Output of a DFT surrogate (not first-principles results):

* Br2K2Na2O (space group I4/mmm): ML-r2SCAN+rVV10 shifted to the HSE06 gap refractive index at 589 nm (across c) 1.6
* PdPt2In5 (space group Immm): ML-r2SCAN elastic constant (C12) 88 GPa
* ClH8Mn4N5 (space group P-1): ML-r2SCAN+rVV10 shifted to the HSE06 gap birefringence at long wavelengths 0.16
* Ag6CaGa4La2Sn (space group P-3): ML-r2SCAN mean sound speed 2.1 km/s
* GaIr6Mn2Po2Ta (space group P4/mmm): ML-r2SCAN Poisson ratio 0.32
* CdCl10W2 (space group Cc): ML-r2SCAN+U+rVV10 shifted to the HSE06 gap refractive index at 589 nm 2.2
* Ti3B4(001) (Immm) contact to AlF3(0001) (R-3c): ML-r2SCAN+rVV10 with HSE06 band edges (remark: this method failed a lab check) hole barrier 7.7 eV
* K3SrScMo2Cl15 (space group R-3): ML-r2SCAN+U shifted to the HSE06 gap predicted onset above band gap 0.08 eV